Rough figures, taken from calculations and perturbed at random

Q: What does approximate HSE06 give for F on O's site next to a vacancy of Hf in HfO2 (Pca21) (remark: F_O–v_Hf(-5) may not be converged; F_O–v_Hf can rearrange into a lower defect; v_Hf(-4) may not be converged; v_Hf can rearrange into a lower defect)?
A: The association energy for EF at the CBM (energy released on pairing) is 0.64 eV.